Estimates, from a fitted model

For each compound: ML-estimated electron work function [eV]; ML-estimated fusion temperature [K]
Sm3Sb0.03Y1.97S7 is 4.4 1908
P2H18Ba6ON is 3.1 911
La0.29Ni0.71B6 is 4.1 2254
KSbGeSe4 is 4.8 808
La0.87Sr2.13Mn2O7 is 4.3 1982
Ta3S4 is 4.6 1864
B4.172Ga0.05C is 5.0 2574
tetragonal Ni0.2Te0.92Pt0.8 (P4/nmm) is 4.8 1266
Ta2Rh is 4.2 2263
Cs2SrI4 is 3.6 892
Ag2HgGeS4 is 5.6 1094
CsFe2P2 is 1.6 1460
MnAsTe3 is 4.8 848
Si6Y is 4.5 1211
SrAs4 is 4.1 1011
NbGd2 is 3.3 1492
SbP is 4.6 916
SrNi6 is 3.8 1548
Tm4ZrC4 is 2.9 2446
hexagonal AsAu15 (P-6m2) is 5.2 1133
SbTe2 is 5.1 820
Li0.5Zn0.2Ge1.8Ga0.5N3 is 5.3 1655
GaSiS is 5.3 1225
SrSnSeF is 4.1 1153